orthorhombic ScAlN$_2$(110) [wurtzite (10-10)] with a tetragonal molybdenum disilicide (001) overlayer was studied in ML-r2SCAN+rVV10 (remark: this method failed a lab check), where its work of separation equals 2.43 J m⁻². Within ML-r2SCAN+rVV10, P63/mmc BaAgSb(0001) on F-43m CdTe(110) (remark: this method failed a lab check) is found to have a work of separation of 0.61 J m⁻². Within ML-r2SCAN+rVV10, I4/mmm Pt2Si(101) on Imma Ca3GeO(121) (remark: this method failed a lab check) is found to have a work of separation of 2.02 J m⁻². Pa-3 CoS2(100) on I41/amd BaCu2O2(001), fit 2 was studied in ML-r2SCAN+rVV10 (remark: this method failed a lab check), where its work of separation equals 0.89 J m⁻². fcc copper(111) with a rhombohedral molybdenum disulfide (0001) overlayer, lattice match 2 was studied in ML-r2SCAN+rVV10 (remark: this method failed a lab check), where its work of separation equals 1.09 J m⁻². hexagonal hafnium(0001) with a cubic Li$_2$AgSb(110) overlayer was studied in ML-r2SCAN+rVV10 (remark: this method failed a lab check), where its work of separation equals 2.28 J m⁻². Within ML-r2SCAN+rVV10, tetragonal zinc phosphide (001) with a hexagonal beryllium oxide (10-10) overlayer (remark: this method failed a lab check) is found to have a work of separation of 0.58 J m⁻². Within ML-r2SCAN+rVV10, cubic dititanium carbide (100) with a hexagonal gallium(II) sulfide (0001) overlayer (remark: this method failed a lab check) is found to have a work of separation of 1.25 J m⁻². R-3m RbYS2(10-11) on Cmc21 Zn2PN3(100) was studied in ML-r2SCAN+rVV10 (remark: this method failed a lab check), where its work of separation equals 0.53 J m⁻². Within ML-r2SCAN+rVV10, tetragonal Ba$_2$ZrO$_4$(001) with a β′-NbRu(101) overlayer (remark: this method failed a lab check) is found to have a work of separation of 1.44 J m⁻². cubic ruthenium aluminide (110) with a L12 HfIr$_3$(110) overlayer was studied in ML-r2SCAN+rVV10 (remark: this method failed a lab check), where its work of separation equals 5.30 J m⁻². Within ML-r2SCAN+rVV10, trigonal calcium magnesium nitride (10-11) with a tetragonal tin(100) overlayer (remark: this method failed a lab check) is found to have a work of separation of 0.79 J m⁻². Within ML-r2SCAN+rVV10, fluorite thorium dioxide (110) with a rock-salt potassium hydride (100) overlayer, lattice match 2 (remark: this method failed a lab check) is found to have a work of separation of 0.79 J m⁻². monoclinic Bi$_2$In$_4$S$_9$(001) with a cubic iridium(111) overlayer was studied in ML-r2SCAN+rVV10 (remark: this method failed a lab check), where its work of separation equals 1.83 J m⁻². Within ML-r2SCAN+rVV10, orthorhombic Ta$_3$S$_2$(010) with a cubic PdCu$_3$(100) overlayer (remark: this method failed a lab check) is found to have a work of separation of 1.27 J m⁻². I41/a SrMoO4(001) on Pnma Ru2Si(010) was studied in ML-r2SCAN+rVV10 (remark: this method failed a lab check), where its work of separation equals 1.15 J m⁻².